A fitted model's guesses for real and hypothetical materials

When an amorphous SiO₂/HfO₂ stack with an oxide layer whose cations are 75% sodium and 25% neodymium is calculated with ML-r2SCAN (remark: a learned potential made the glass; this method failed a lab check; the HfO2 is largely crystalline), the threshold shift is -1.378 V.
We ran ML-r2SCAN on an amorphous SiO₂/HfO₂ stack with an oxide layer whose cations are 50% carbon and 50% dysprosium (remark: a learned potential made the glass; this method failed a lab check; the HfO2 is largely crystalline) and found that its threshold shift is -0.403 V.
We ran ML-r2SCAN on an amorphous SiO₂/HfO₂ stack with an oxide layer whose cations are 75% titanium and 25% phosphorus (remark: a learned potential made the glass; this method failed a lab check; the HfO2 is largely crystalline) and found that its threshold shift is -0.207 V.
When amorphous SiO2/HfO2 with an oxide layer of 75% In and 25% Ba is calculated with ML-r2SCAN (remark: a learned potential made the glass; this method failed a lab check; the HfO2 is largely crystalline), the threshold shift is -0.603 V.
We ran ML-r2SCAN on an amorphous SiO₂/HfO₂ stack with an oxide layer whose cations are 75% tin and 25% phosphorus (remark: a learned potential made the glass; this method failed a lab check; the HfO2 is largely crystalline) and found that its threshold shift is -0.159 V.
When an amorphous SiO₂/HfO₂ gate stack with NaO_x dipole layer is calculated with ML-r2SCAN (remark: a learned potential made the glass; this method failed a lab check; the HfO2 is largely crystalline), the threshold shift is -1.634 V.
We ran ML-r2SCAN on amorphous SiO2/HfO2 with an oxide layer of 75% Li and 25% Ac (remark: a learned potential made the glass; this method failed a lab check; the HfO2 is largely crystalline) and found that its threshold shift is -0.837 V.
When amorphous SiO2/HfO2 with an oxide layer of 75% Ra and 25% Ge is calculated with ML-r2SCAN (remark: a learned potential made the glass; this method failed a lab check; the HfO2 is largely crystalline), the threshold shift is -1.008 V.
We ran ML-r2SCAN on an amorphous SiO₂/HfO₂ stack with an oxide layer whose cations are 75% promethium and 25% scandium (remark: a learned potential made the glass; this method failed a lab check; the HfO2 is largely crystalline) and found that its threshold shift is -0.469 V.
We ran ML-r2SCAN on an amorphous SiO₂/HfO₂ stack with an oxide layer whose cations are 50% beryllium and 50% molybdenum (remark: a learned potential made the glass; this method failed a lab check; the HfO2 is largely crystalline) and found that its threshold shift is -0.020 V.
When an amorphous SiO₂/HfO₂ stack with an oxide layer whose cations are 75% gallium and 25% gadolinium is calculated with ML-r2SCAN (remark: a learned potential made the glass; this method failed a lab check; the HfO2 is largely crystalline), the threshold shift is -0.056 V.
When an amorphous SiO₂/HfO₂ stack with an oxide layer whose cations are 50% praseodymium and 50% molybdenum is calculated with ML-r2SCAN (remark: a learned potential made the glass; this method failed a lab check; the HfO2 is largely crystalline), the threshold shift is -0.407 V.
We ran ML-r2SCAN on an amorphous SiO₂/HfO₂ stack with an oxide layer whose cations are 75% barium and 25% actinium (remark: a learned potential made the glass; this method failed a lab check; the HfO2 is largely crystalline) and found that its threshold shift is -1.189 V.
When an amorphous SiO₂/HfO₂ stack with an oxide layer whose cations are 50% mercury and 50% molybdenum is calculated with ML-r2SCAN (remark: a learned potential made the glass; this method failed a lab check; the HfO2 is largely crystalline), the threshold shift is -0.660 V.
We ran ML-r2SCAN on amorphous SiO2/HfO2 with an oxide layer of Cs, at 3.6×10¹⁴ cations/cm² (remark: a learned potential made the glass; this method failed a lab check; the HfO2 is largely crystalline) and found that its threshold shift is -2.185 V.
We ran ML-r2SCAN on an amorphous SiO₂/HfO₂ stack with an oxide layer whose cations are 75% promethium and 25% beryllium (remark: a learned potential made the glass; this method failed a lab check; the HfO2 is largely crystalline) and found that its threshold shift is -0.442 V.
We ran ML-r2SCAN on amorphous SiO2/HfO2 with an oxide layer of 75% Sn and 25% Pr (remark: a learned potential made the glass; this method failed a lab check; the HfO2 is largely crystalline) and found that its threshold shift is -0.182 V.
When an amorphous SiO₂/HfO₂ stack with an oxide layer whose cations are 75% samarium and 25% vanadium is calculated with ML-r2SCAN (remark: a learned potential made the glass; this method failed a lab check; the HfO2 is largely crystalline), the threshold shift is -0.378 V.
When an amorphous SiO₂/HfO₂ stack with an oxide layer whose cations are 75% promethium and 25% mercury is calculated with ML-r2SCAN (remark: a learned potential made the glass; this method failed a lab check; the HfO2 is largely crystalline), the threshold shift is -0.749 V.
We ran ML-r2SCAN on amorphous SiO2/HfO2 with an oxide layer of 50% Al and 50% Zr, at 3.6×10¹⁴ cations/cm² (remark: a learned potential made the glass; this method failed a lab check; the HfO2 is largely crystalline) and found that its threshold shift is 0.038 V.
We ran ML-r2SCAN on an amorphous SiO₂/HfO₂ stack with an oxide layer whose cations are 50% bismuth and 50% rubidium (remark: a learned potential made the glass; this method failed a lab check; the HfO2 is largely crystalline) and found that its threshold shift is -1.466 V.
When an amorphous SiO₂/HfO₂ stack with an oxide layer whose cations are 75% beryllium and 25% tantalum is calculated with ML-r2SCAN (remark: a learned potential made the glass; this method failed a lab check; the HfO2 is largely crystalline), the threshold shift is 0.103 V.
When an amorphous SiO₂/HfO₂ stack with an oxide layer whose cations are 75% sodium and 25% molybdenum is calculated with ML-r2SCAN (remark: a learned potential made the glass; this method failed a lab check; the HfO2 is largely crystalline), the threshold shift is -1.397 V.
When an amorphous SiO₂/HfO₂ stack with an oxide layer whose cations are 75% beryllium and 25% tungsten is calculated with ML-r2SCAN (remark: a learned potential made the glass; this method failed a lab check; the HfO2 is largely crystalline), the threshold shift is 0.095 V.
When an amorphous SiO₂/HfO₂ stack with an oxide layer whose cations are 75% uranium and 25% tellurium is calculated with ML-r2SCAN (remark: a learned potential made the glass; this method failed a lab check; the HfO2 is largely crystalline), the threshold shift is -0.391 V.
We ran ML-r2SCAN on (Ge,Zr)Ox-inserted amorphous SiO₂/HfO₂ at a cation dose of 3.6×10¹⁴ cm⁻² (50% Ge, 50% Zr) (remark: a learned potential made the glass; this method failed a lab check; the HfO2 is largely crystalline) and found that its threshold shift is -0.083 V.
When the a-SiO₂/a-HfO₂ interface with PO_x interlayer (P dose 10.9×10¹⁴ cm⁻²) is calculated with ML-r2SCAN (remark: a learned potential made the glass; this method failed a lab check; the HfO2 is largely crystalline), the threshold shift is -0.478 V.
We ran ML-r2SCAN on an amorphous SiO₂/HfO₂ stack with an oxide layer whose cations are 75% gadolinium and 25% lead (remark: a learned potential made the glass; this method failed a lab check; the HfO2 is largely crystalline) and found that its threshold shift is -0.594 V.
When an amorphous SiO₂/HfO₂ stack with an oxide layer whose cations are 50% europium and 50% rubidium is calculated with ML-r2SCAN (remark: a learned potential made the glass; this method failed a lab check; the HfO2 is largely crystalline), the threshold shift is -1.302 V.
When amorphous SiO2/HfO2 with an oxide layer of 75% Ce and 25% Dy is calculated with ML-r2SCAN (remark: a learned potential made the glass; this method failed a lab check; the HfO2 is largely crystalline), the threshold shift is -0.458 V.
We ran ML-r2SCAN on an amorphous SiO₂/HfO₂ stack with an oxide layer whose cations are 75% germanium and 25% rubidium (remark: a learned potential made the glass; this method failed a lab check; the HfO2 is largely crystalline) and found that its threshold shift is -0.700 V.
When an amorphous SiO₂/HfO₂ stack with an oxide layer whose cations are 50% gallium and 50% samarium is calculated with ML-r2SCAN (remark: a learned potential made the glass; this method failed a lab check; the HfO2 is largely crystalline), the threshold shift is -0.249 V.